Surrogate-model predictions

- wurtzite AlN in P63mc, Ge on the Al sublattice immediately neighbouring one Sn atom in place of a host Al atom: estimated HSE06 (remark: shallow levels aren't counted) 0/-2 ionization level above the VBM 4.92 eV
- wurtzite BeO, Y at a site normally held by Be and the Si_O substitutional defect side by side: ML-HSE06 (remark: shallow levels aren't counted) ε(+3/+2) − E_V 2.45 eV
- α-Al2O3, Ge substituting for Al paired with S on the O site: estimated HSE06 (remark: shallow levels aren't counted) transition level above valence band (+1/-1) 5.55 eV
- monoclinic HfO2, Al on Hf's site next to Sr on Hf's site: ML-estimated HSE06 (remark: shallow levels aren't counted) transition level above valence band (-1/-3) 1.98 eV
- 4H-SiC, O on the Si site next to Ti replacing a Si atom: ML-predicted HSE06 (remark: shallow levels aren't counted) transition level above valence band (+1/0) 1.09 eV
- zinc-blende InP in F-43m, W on In's site next to interstitial Fe: surrogate HSE06 (remark: shallow levels aren't counted) transition level above valence band (+2/+1) 0.67 eV
- fluorite CaF2, complex of one Ga atom in place of a host F atom and a single Cl interstitial at nearest-neighbour separation: ML-predicted HSE06 (remark: shallow levels aren't counted) +2/+1 thermodynamic level (from VBM) 4.01 eV
- monoclinic ZrO2, nearest-neighbour configuration of Nb substituting for Zr and an extra Li atom between lattice sites: surrogate HSE06 (remark: shallow levels aren't counted) energy of the +2/+1 transition above the valence band top 3.57 eV
- β-Ga2O3 in C2/m, nearest-neighbour configuration of one F atom in an interstitial position and substitutional N on the O site: estimated HSE06 (remark: shallow levels aren't counted) 0/-1 charge-state transition energy above the VBM 2.58 eV
- zinc-blende AlAs in F-43m, Si on Al's site next to Sr on Al's site: ML-predicted HSE06 (remark: shallow levels aren't counted) transition level above valence band (+2/+1) 0.03 eV
- cubic BN, Mo_B-V_N pair: ML-HSE06 (remark: shallow levels aren't counted) +1/0 ionization level above the VBM 2.94 eV
- tetragonal SrTiO3 in I4/mcm, nearest-neighbor pair of interstitial copper and silicon at an oxygen site: ML-predicted HSE06 (remark: shallow levels aren't counted) +3/+1 ionization level above the VBM 2.27 eV
- diamond cubic Si, substitutional antimony on the silicon sublattice beside palladium on the silicon site: ML-predicted HSE06 (remark: shallow levels aren't counted) (0/-1) level measured from the valence band maximum 1.01 eV
- CuAu-I ordered InGaAs2 in P-4m2, Sn on Ga's site next to interstitial H, an ordered alloy: ML-predicted HSE06 (remark: shallow levels aren't counted) ε(+2/0) above the valence band maximum 0.46 eV
- cubic GaAs, B_Ga-F_As complex: surrogate HSE06 (remark: shallow levels aren't counted) energy of the 0/-2 transition above the valence band top 1.31 eV
- diamond (C), La occupying one C site with S occupying one C site as its nearest neighbour: estimated HSE06 (remark: shallow levels aren't counted) +2/+1 charge-state transition energy above the VBM 0.42 eV
- hafnon (HfSiO4), extra, interstitial Ni atom beside a missing Si atom: estimated HSE06 (remark: shallow levels aren't counted) transition level above valence band (-3/-4) 5.97 eV
- wurtzite GaN in P63mc, W_Ga substitutional defect immediately neighbouring a vacancy on the Ga sublattice: ML-HSE06 (remark: shallow levels aren't counted) position of the +2/+1 level above the VBM 0.61 eV
- wurtzite ZnO, nearest-neighbour configuration of one Al atom in place of a host Zn atom and a single N interstitial: ML-predicted HSE06 (remark: shallow levels aren't counted) thermodynamic charge transition level (+1/0) from the valence band 0.99 eV
- cubic Y2O3, Ga_Y substitutional defect directly beside one Na atom in place of a host Y atom: surrogate HSE06 (remark: shallow levels aren't counted) ε(-2/-4) referenced to the valence band edge 5.57 eV
- 2H-MoS2, nearest-neighbour configuration of Hf at a site normally held by Mo and the Re-on-Mo substitution: ML-HSE06 (remark: shallow levels aren't counted) thermodynamic 0/-1 level above the valence band 0.2 eV
- rock-salt MgO, extra Co atom between lattice sites immediately neighbouring Ga on the Mg sublattice: ML-HSE06 (remark: shallow levels aren't counted) +2/+1 level, VBM-referenced 4.78 eV
- rutile SnO2, C_Sn-V_Sn complex: ML-estimated HSE06 (remark: shallow levels aren't counted) -1/-3 charge-state transition energy above the VBM 2.25 eV
- germanium, complex of Pd in place of one Ge atom and Sb at a Ge site: surrogate HSE06 (remark: shallow levels aren't counted) position of the 0/-1 level above the VBM 0.41 eV
- SiGe, ordered as zinc blende (the real alloy is random), vacancy of Ge next to interstitial Na: ML-HSE06 (remark: shallow levels aren't counted) -1/-2 level relative to the VBM 0.76 eV
- hexagonal La2O3 in P-3m1, Cl_O-H_i pair: ML-HSE06 (remark: shallow levels aren't counted) +4/+2 thermodynamic level (from VBM) 0.37 eV
- ZrSiO4 in I41/amd, substitutional S on the O site in the first coordination shell of the Be-on-Si substitution: estimated HSE06 (remark: shallow levels aren't counted) thermodynamic 0/-2 level above the valence band 2.87 eV
- alpha-quartz silicon(IV) oxide in No. 154, interstitial vanadium adjacent to interstitial Fe: surrogate HSE06 hybrid DFT (remark: shallow levels aren't counted) (2+/1+) charge transition level above the VBM 3.1 eV
- rutile TiO2 in P42/mnm, substitutional aluminum on the titanium sublattice next to substitutional calcium on the titanium sublattice: surrogate HSE06 (remark: shallow levels aren't counted) transition level above valence band (0/-1) 0.44 eV
- bixbyite In2O3, Zn_In-Cl_i complex: surrogate HSE06 (remark: shallow levels aren't counted) location of ε(+1/0) above the valence band edge 0.5 eV
- zinc-blende CdTe in F-43m, Br-on-Te substitution adjacent to one In atom in place of a host Cd atom: ML-predicted HSE06 (remark: shallow levels aren't counted) position of the +2/0 level above the VBM 1.34 eV
- rhombohedral perovskite LaAlO3, first-neighbour pair formed by Be substituting for La and the B-on-Al substitution: ML-predicted HSE06 (remark: shallow levels aren't counted) position of the +3/+2 level above the VBM 0.15 eV